Estimates from a network trained on simulations for known or invented materials (not calculations)

Au₂Ga₆Si (space group No. 123) was studied in ML-DFT-r2SCAN, where its plasmonic quality −ε1/ε2 at 633 nm equals 1.0. Within ML-DFT-r2SCAN, LaRhCuZn (space group No. 160) is found to have a plasmonic quality −ε1/ε2 at 633 nm of 0.2. YCa₂In₆ (space group No. 191) was studied in ML-DFT-r2SCAN, where its plasmonic quality −ε1/ε2 at 633 nm equals 0.4. Within ML-DFT-r2SCAN, Y₄MgAl₃ (space group No. 92) is found to have a plasmonic quality −ε1/ε2 at 633 nm of 0.1. Within ML-DFT-r2SCAN, PdPt₄B (space group No. 15) is found to have a plasmonic quality −ε1/ε2 at 633 nm of 0.7. Within ML-DFT-r2SCAN, Cr₂CS (space group No. 194) is found to have a plasmonic quality −ε1/ε2 at 633 nm of 0.0. Within ML-r²SCAN+rVV10, Ca₃PdGe₃ (space group No. 12) is found to have a plasmonic quality −ε1/ε2 at 633 nm of 0.0. Within ML-DFT-r2SCAN, Fe₅Rh₄In₄ (space group No. 87) is found to have a plasmonic quality −ε1/ε2 at 633 nm of 0.2. Within ML-DFT-r2SCAN, Mn₂Pt₄GaSn (space group No. 166) is found to have a plasmonic quality −ε1/ε2 at 633 nm of 0.4. Within ML-DFT-r2SCAN, La4Rh3Pt (space group P1) is found to have a plasmonic quality −ε1/ε2 at 633 nm of 0.0. HoNiP (space group No. 194) was studied in ML-DFT-r2SCAN, where its plasmonic quality −ε1/ε2 at 633 nm equals 0.1. Ta₁₀Nb₈AlPt₂ (space group No. 68) was studied in ML-DFT-r2SCAN, where its plasmonic quality −ε1/ε2 at 633 nm equals 0.4. Within ML-DFT-r2SCAN, YZn₁₇Ni (space group No. 160) is found to have a plasmonic quality −ε1/ε2 at 633 nm of 0.2. Within ML-DFT-r2SCAN, Mg₃GaO (space group No. 221) is found to have a plasmonic quality −ε1/ε2 at 633 nm of 0.4. Nb₁₂HfGe₃ (space group No. 47) was studied in ML-DFT-r2SCAN, where its plasmonic quality −ε1/ε2 at 633 nm equals 0.1. Within ML-DFT-r2SCAN, PtZrAu (space group No. 129) is found to have a plasmonic quality −ε1/ε2 at 633 nm of 0.0. Within ML-DFT-r2SCAN, YPt₇Sb₂ (space group No. 139) is found to have a plasmonic quality −ε1/ε2 at 633 nm of 0.0. NdZnSi (space group No. 189) was studied in ML-DFT-r2SCAN, where its plasmonic quality −ε1/ε2 at 633 nm equals 0.0. Ba₂Rh₂Al₃ (space group No. 12) was studied in ML-DFT-r2SCAN, where its plasmonic quality −ε1/ε2 at 633 nm equals 0.2. Pd₆CuGa (space group No. 123) was studied in ML-DFT-r2SCAN, where its plasmonic quality −ε1/ε2 at 633 nm equals 0.5. Within ML-r²SCAN+rVV10, PdCoSb₆ (space group No. 148) is found to have a plasmonic quality −ε1/ε2 at 633 nm of 0.1. Within ML-DFT-r2SCAN, Pd2LiZn (space group Cmcm) is found to have a plasmonic quality −ε1/ε2 at 633 nm of 0.5. Within ML-DFT-r2SCAN, Ba₅Ni₆In (space group No. 71) is found to have a plasmonic quality −ε1/ε2 at 633 nm of 0.1. Ba7SrAg48Ge16 (space group P4/mmm) was studied in ML-DFT-r2SCAN, where its plasmonic quality −ε1/ε2 at 633 nm equals 0.3. Within ML-DFT-r2SCAN, La₅Ag₄In (space group No. 187) is found to have a plasmonic quality −ε1/ε2 at 633 nm of 0.4. Within ML-DFT-r2SCAN, NiPt3B2 (space group Pcca) is found to have a plasmonic quality −ε1/ε2 at 633 nm of 0.1. AuCu3-type LuPd₃ was studied in ML-DFT-r2SCAN, where its plasmonic quality −ε1/ε2 at 633 nm equals 0.0. Within ML-DFT-r2SCAN, La₂Zn₄In₃Ti (space group No. 115) is found to have a plasmonic quality −ε1/ε2 at 633 nm of 0.1. Within ML-DFT-r2SCAN, CaAl₂ZnGa (space group No. 119) is found to have a plasmonic quality −ε1/ε2 at 633 nm of 0.0. Ca₃Zn₃Ag₃B₁₀ (space group No. 12) was studied in ML-DFT-r2SCAN, where its plasmonic quality −ε1/ε2 at 633 nm equals 0.2. Within ML-DFT-r2SCAN, Sr₃Ag₂Bi (space group No. 123) is found to have a plasmonic quality −ε1/ε2 at 633 nm of 0.2. Within ML-DFT-r2SCAN, Sc₄TeSe₂ (space group No. 63) is found to have a plasmonic quality −ε1/ε2 at 633 nm of 0.3.